amorphous Se60La20Nb20 oxide by ML-r2SCAN with HSE06's shift (remark: a learned potential made the glass; this method failed a lab check) => estimated Tauc gap 4.31 eV